| Crystal | Symmetry | Case | Theory | Remark | Result |
|---|---|---|---|---|---|
| non-crystalline Al₆₅Cu₃₅ | - | - | ML-r²SCAN | a learned potential made the glass | mass density 4.58 g/cc |
| largely disordered CuSr on amorphous ZrO2 | - | - | ML-r²SCAN | a learned potential made the glass; this method failed a lab check | Φm,eff 3.52 eV |
| NaScO₂ | R3̄m | (101̄1)-oriented surface, from the bulk band edges | ML-r²SCAN | - | ionization potential (IP) 4.37 eV |
| Pd5HgB | P4/mmm | - | ML-r²SCAN | - | bulk modulus B 165 GPa |
| CaCoTeS5 | Fmm2 | - | ML-r²SCAN+U | without LO-TO splitting | ω_max(Γ) 418 cm⁻¹ |
| BaLa2Sc2O7 | P42/mnm | Ho on Ba's site, in the growth that favours it most | ML-r²SCAN with HSE06 band edges | further charges may be stable | formation energy (EF = Eg/2) 0.01 eV |
| Sr₁₅La₅Hf₁₆ | C2/m | - | ML-r²SCAN | - | intraband plasma frequency 1.48 eV |
| Sn2HfO6 | P2 | - | ML-r²SCAN, quasi-harmonic to first order | - | mean linear thermal expansion coefficient at 300 K from r2SCAN 3.6 ×10⁻⁶ K⁻¹ |
| Cu(111) on NiGe(011) (MnP structure) | - | - | ML-r²SCAN+rVV10 | this method failed a lab check | ideal work of separation (W_sep) 2.51 J m⁻² |
| Y₃ScO₆ | Cmc2₁ | Hᵢ defect, growth conditions giving the lowest defect formation energy | ML-r²SCAN with HSE06 band edges | further charges may be stable | formation energy (EF = Eg/2) 0.95 eV |
| Na2TeZnP2 | Pm | (010) surface | ML-r²SCAN+rVV10 | - | ionization potential (IP) 3.96 eV |
| Zn₀.₈₁₂₅Mg₀.₁₈₇₅Te/In₀.₀₆₂₅Al₀.₉₃₇₅As₀.₅₆₂₅Sb₀.₄₃₇₅ interface on InP(001) | - | - | ML-HSE06 + spin-orbit coupling | this method failed a lab check | conduction band discontinuity ΔEc (positive if higher in In₀.₀₆₂₅Al₀.₉₃₇₅As₀.₅₆₂₅Sb₀.₄₃₇₅) -0.37 eV |
| W₉₃N₇ glass (mass density 2.335 g cm⁻³) | - | - | ML-r²SCAN+rVV10 | a learned potential made the glass | formation energy per atom (E_form) 0.50 eV atom⁻¹ |
| GaP(100) [F4̄3m] on a HfZrO₄(001) [P2₁] [ferroelectric hafnia (100)] substrate | - | - | ML-r²SCAN+rVV10 | this method failed a lab check | separation work 1.14 J m⁻² |
| YbP₂N₄ | Cc | - | ML-HSE | - | estimated Eg 2.84 eV |
| Hf₃Zr₉O₂₃ | P1 | (11̄0)-oriented surface, from the bulk band edges | ML-HSE | - | ionization potential (IP) 3.75 eV |
| SrGaAsTe | R3m | V_Ga× defect, under gallium-rich conditions | ML-r²SCAN | - | defect formation energy 2.01 eV |
| PrB₆(111) [Pm3̄m]/Sr₂B₂O₅(001) [P2₁/c] stack | - | - | ML-r²SCAN+rVV10 with HSE06 band edges | this method failed a lab check; 4f levels left out | Schottky barrier height for electrons 1.89 eV |
| CaPtP | P-6m2 | Ca and Pt on each other's sites, charge: 0 | ML-r²SCAN | - | swap energy ΔE_swap for two nearby atoms 4.57 eV |
| Ti₃SiC₂(0001) [P6₃/mmc]/ZrO₂(110) [Fm3̄m] stack | - | - | ML-r²SCAN+rVV10 with HSE06 band edges | this method failed a lab check | Schottky barrier height for electrons 0.42 eV |
| Mg₆SnO₈ | Fm3̄m | - | ML-r²SCAN | without LO-TO splitting | ω_max(Γ) 629 cm⁻¹ |
| Th₂Ga | I4/mcm | - | ML-r²SCAN | - | formation enthalpy -0.39 eV atom⁻¹ |
| EuSrNiGe | F4̄3m | - | ML-r²SCAN | - | intraband plasma frequency 2.82 eV |
| interface between MoW and amorphous Al₂O₃ | - | - | ML-r²SCAN | a learned potential made the glass | rigid work of separation 2.34 J m⁻² |